an ML model of the study of a defect (r2SCAN, against HSE06's band edges) gives a Cl interstitial defect (Cl_i) in tetragonal CdGeAs2 (I-42d) (remark: further charges may be stable) a mid-gap defect formation energy in the most favourable chemical-potential limit of 2.56 eV.

ML-r2SCAN with HSE06 band edges gives the S self-interstitial (S_i) in monoclinic Na3AsO3S (P21/m) (at the defect's most favorable μ limit) (remark: further charges may be stable) an energy of defect formation with the Fermi level at the gap centre of 1.71 eV.

ML-r2SCAN+rVV10 with HSE06 band edges gives a substitutional N impurity at the Se site (N_Se) in triclinic Bi4(P2Se6)3 (P-1) (at the defect's most favorable μ limit) (remark: further charges may be stable) an energy of defect formation with the Fermi level at the gap centre of 1.86 eV.

ML-r2SCAN with HSE06 band edges predicts that K on Ba's site in BaZnCr2O8 (R-3) (in the growth that favours it most) (remark: further charges may be stable) has an energy of defect formation with the Fermi level at the gap centre of 0.88 eV.